{"compound": "HgCd3S4", "space_group": "I-42m, tetragonal", "system": "(001) surface, from the bulk band edges", "method": "ML-r2SCAN+rVV10", "ionization energy [eV]": 5.83}
{"compound": "Ga–Ge–Sb–S glass (13 at.% Ga, 12 at.% Ge, 17 at.% Sb and 58 at.% S)", "method": "ML-r2SCAN+D3", "remark": "a learned potential made the glass", "predicted bandgap without tail states [eV]": 1.92}
{"compound": "Bi3Se4(0001)/TiO2(100) [P42/mnm] interface", "method": "ML-r2SCAN+rVV10", "remark": "this method failed a lab check", "work of separation [J/m2]": 0.28}
{"compound": "Ag2AlBSe4", "space_group": "I-4, tetragonal", "method": "ML-HSE06 hybrid DFT", "ε(0)": 8.7}
{"compound": "BaLu2Si3O10", "space_group": "P21/m, monoclinic", "method": "ML-r2SCAN meta-GGA", "remark": "without LO-TO splitting", "highest phonon wavenumber at q = 0 (without LO–TO splitting) [cm⁻¹]": 1087}
{"compound": "IrTeO3", "space_group": "Pnma", "system": "(001) surface", "method": "ML-r2SCAN+U+rVV10", "ionization energy [eV]": 4.69}
{"compound": "Rb5Ti3CrFe9O21", "space_group": "I222", "method": "ML-r2SCAN+U", "predicted bandgap [eV]": 1.68}
{"compound": "Sn(TeO3)2", "space_group": "Pa-3, cubic", "method": "ML-HSE06 hybrid DFT", "electronic dielectric constant": 3.43}
{"compound": "InxGa1−xSb (x = 0.125)/InxAl1−xAs (x = 0.75) heterojunction, coherently strained to (001)-oriented ZnTe", "method": "ML-HSE06 + spin-orbit coupling", "remark": "this method failed a lab check", "VBM of the first layer relative to the second layer [eV]": 0.77}
{"compound": "Zr/O-terminated diamond(100) stack", "method": "ML-r2SCAN meta-GGA", "interfacial energy σ [J/m2]": -6.50}
{"compound": "SnTi2Pt4Sb4", "space_group": "I-42m, tetragonal", "method": "ML-HSE06 hybrid DFT", "predicted bandgap [eV]": 1.08}
{"compound": "SrZn2P2(0001) deposited on polar orthorhombic ZrO2(110), fit 2", "method": "ML-r2SCAN+rVV10 with HSE06 band edges", "VBM of the film relative to the substrate [eV]": 3.25}
{"compound": "Fm-3m VN(100) on Ia-3 Y2O3(110)", "method": "ML-r2SCAN+rVV10", "remark": "this method failed a lab check", "work of separation [J/m2]": 1.18}
{"compound": "SiC glass (atomic ratio Si:C = 12:88, mass density 3.284 g cm⁻³)", "method": "ML-r2SCAN+rVV10", "remark": "a learned potential made the glass", "modulus of elasticity [GPa]": 593}
{"compound": "Tl3Nb on amorphous HfSiO4", "method": "ML-r2SCAN meta-GGA", "remark": "a learned potential made the glass; this method failed a lab check", "effective work function [eV]": 4.06}
{"compound": "Zr(SO4)(OH)2", "space_group": "Pnma, orthorhombic", "method": "ML-r2SCAN meta-GGA", "electron band mass [m₀]": 3.7}